# Properties predicted by machine learning for possibly hypothetical materials

- orthorhombic ScMgPt$_{2}$ [Pmmn]: ML-DFT-r2SCAN S-wave velocity V$_{S}$ 1.98 km s⁻¹